Machine-learning estimates, not calculations

4H-SiC in P6₃mc, No. 186, substitutional beryllium on the carbon site neighboring substitutional vanadium on the silicon site / ML-estimated HSE06 / association energy for Fermi level in the middle of the gap (> 0 is attractive) 1.59 eV
monoclinic HfO2 in P21/c, S on O's site next to interstitial Ni / surrogate HSE06 / association energy for S_O (q = 0) + Niᵢ (q = +1) -> (S_O-Niᵢ) (q = +1) (> 0 is attractive) 0.52 eV
quartz (SiO₂) in P3₂21, No. 154, niobium–copper complex (Nb_Si–Cuᵢ) / ML-HSE06 / association energy for Nb_Si (q = -1) + Cuᵢ (q = +1) -> (Nb_Si-Cuᵢ) (q = 0) (> 0 is attractive) 2.3 eV